Machine-learning estimates, not calculations

HfO2 in Pca21, N on O's site next to interstitial F by ML-estimated hybrid DFT (HSE06) (remark: shallow levels aren't counted) => (0/2−) level relative to the valence band maximum 2.44 eV